PuF4 [Cmmm]
functional: ML-HSE06 hybrid DFT
predicted direct band gap: 3.88 eV

KPSe2S [Immm]
functional: ML-HSE06 hybrid DFT
predicted direct band gap: 1.95 eV

Ca6Ti5Zn4O20 [F-43m]
functional: ML-HSE06 hybrid DFT
predicted direct band gap: 4.05 eV

Cs3Sr2Br5Cl2 [I4/mmm]
functional: ML-r2SCAN+rVV10
predicted direct band gap: 5.18 eV

Zn4SnTe6 [P3]
functional: ML-r2SCAN meta-GGA
predicted direct band gap: 0.73 eV

La2MgTe4 [Fd-3m]
functional: ML-r2SCAN meta-GGA
predicted direct band gap: 1.09 eV

C28H22Ag2Cl2O8 [P-1]
functional: ML-r2SCAN+rVV10
predicted direct band gap: 2.09 eV

SrPtSc2O6 [Pna21]
functional: ML-r2SCAN meta-GGA
predicted direct band gap: 2.37 eV

Ba9Sr2Mn2O18 [Ibca]
functional: ML-HSE06 hybrid DFT
predicted direct band gap: 1.36 eV

(H3O)CdI2Cl [P-3m1]
functional: ML-HSE06+D3
predicted direct band gap: 3.29 eV

Ac2H4Se [R-3m]
functional: ML-r2SCAN meta-GGA
predicted direct band gap: 3.32 eV

C15H13BrN2 [P-1]
functional: ML-r2SCAN+rVV10
predicted direct band gap: 3.11 eV

AgOsCl6 [R-3]
functional: ML-HSE06 hybrid DFT
predicted direct band gap: 1.39 eV

Na11TiSb5 [P2]
functional: ML-HSE06 hybrid DFT
predicted direct band gap: 1.27 eV

Ca4P2O [I4/mmm]
functional: ML-GW (G₀W₀@r2SCAN)
predicted direct band gap: 2.87 eV

MgAlON [Pna21]
functional: ML-HSE06 hybrid DFT
predicted direct band gap: 4.53 eV

Tl4ZrTe4 [C2/m]
functional: ML-r2SCAN+rVV10
predicted direct band gap: 0.72 eV

Ba3AsN [Pnma]
functional: ML-HSE06 hybrid DFT
predicted direct band gap: 1.41 eV

BaRhAgS3 [C2/m]
functional: ML-HSE06 hybrid DFT
predicted direct band gap: 1.23 eV

Ba3ZrSe5 [C2/m]
functional: ML-r2SCAN meta-GGA
predicted direct band gap: 1.35 eV

W2FeIrO4 [P-43m]
functional: ML-HSE06 hybrid DFT
predicted direct band gap: 0.73 eV

NpMnCl6 [R-3m]
functional: ML-HSE06 hybrid DFT
predicted direct band gap: 3.09 eV

SbAsTe2S [R3m]
functional: ML-r2SCAN meta-GGA
predicted direct band gap: 0.59 eV

ZrSeS3 [Pnma]
functional: ML-r2SCAN meta-GGA
predicted direct band gap: 1.21 eV

RbLiAgCl3 [P21/m]
functional: ML-r2SCAN+rVV10
predicted direct band gap: 3.19 eV

Ba2ErV3O11 [P21/c]
functional: ML-HSE06 hybrid DFT
remark: 4f levels left out
predicted direct band gap: 4.97 eV

Rb2ZnF4 (rubidium tetrafluorozincate) [P4/mmm]
functional: ML-HSE06 hybrid DFT
predicted direct band gap: 7.13 eV

C10H8CdN2O4S [P-421m]
functional: ML-HSE06 hybrid DFT
predicted direct band gap: 3.65 eV

SrCu(TiS3)2 [P-1]
functional: ML-r2SCAN meta-GGA
predicted direct band gap: 0.44 eV

Ba3Ir2(CO3)5F2 [C2/m]
functional: ML-r2SCAN+U
predicted direct band gap: 2.47 eV

Ba2TcF8 [C2/m]
functional: ML-r2SCAN meta-GGA
predicted direct band gap: 2.62 eV

Sr4Al2Te2S5 [P4/mbm]
functional: ML-HSE06 hybrid DFT
predicted direct band gap: 3.30 eV